Neural-network predictions for materials that may not exist (not first-principles results)

Formula, Space group, Functional, Result
Pt₃Ge₂, Ibam, ML-r²SCAN, total DOS at the Fermi energy 0.267 per eV per atom
MgPbSb₂P₆O₂₃, P3, ML-HSE, predicted band gap including spin-orbit coupling 3.23 eV
"Ti₅Te₄ (100) deposited on Ag₂BaS₂ (0001), lattice match 2", -, ML-r2SCAN+rVV10, shortest nearest-neighbor distance across the interface 2.55 Å
Zn₂ScSr₂, P4/mbm, ML-r²SCAN, lowest plasmon energy 10.3 eV
K₄FrH₅, F222, ML-r2SCAN+rVV10 shifted to the HSE06 gap, refractive index n (λ = 589 nm) 1.70
CsZnCd2P5, P63/mmc, ML-HSE, predicted minimum direct band gap 1.51 eV
Gd₄Se₃S₄, C2/m, ML-r²SCAN, magnetic moment 0.000 μ_B/atom
V₂HfNiO₈, I4̄m2, ML-r²SCAN, vibrational free energy at 600 K -36 meV per atom